Estimates from a network trained on simulations for possibly hypothetical materials

BaF2 in Fm-3m, interstitial fluorine (F_i) diffusion, ion charge: -1, path: the easiest by ML-r2SCAN on a learned potential's paths → migration barrier 0.6 eV
Ce2Cu3SGe4 in P-4m2, Ce migration by the vacancy mechanism, path: the easiest by ML-r2SCAN on a learned potential's paths → migration barrier 2.9 eV